Estimates for ideal, clean interfaces

Im-3m Na(110) on R32 Ni3S2(21-31); estimated r2SCAN+rVV10; ideal work of separation (W_sep): 1.47 J/m2
fcc Ni (100)/InSe (0001) [P-6m2]; estimated r2SCAN+rVV10 (remark: this method failed a lab check: work of separation); ideal work of separation (W_sep): 1.31 J/m2
tetragonal ZrSiSe (001)/perovskite NdRhO3 (100); estimated r2SCAN+rVV10 (remark: this method failed a lab check: work of separation); ideal work of separation (W_sep): 0.82 J/m2
CsCl-type NdHg (110)/cubic LaRh2 (110); estimated r2SCAN+rVV10; ideal work of separation (W_sep): 2.87 J/m2
hexagonal WC (10-11)/orthorhombic CaZrO3 (100); estimated r2SCAN+rVV10 (remark: this method failed a lab check: work of separation); ideal work of separation (W_sep): 2.1 J/m2
W (110) in contact with TiAl-terminated Ti3AlN (111) (antiperovskite type); estimated r2SCAN+rVV10 (remark: this method has passed no lab check, and failed one on pairs that react); separation work: 5.55 J/m2
hexagonal Cd (0001)/hexagonal MoTe2 (0001); estimated r2SCAN+rVV10 (remark: this method failed a lab check: work of separation); ideal work of separation (W_sep): 0.5 J/m2
P6322 BaAl2O4(0001) on Pm-3m SrMnO3(111); estimated r2SCAN+rVV10; ideal work of separation (W_sep): 2.06 J/m2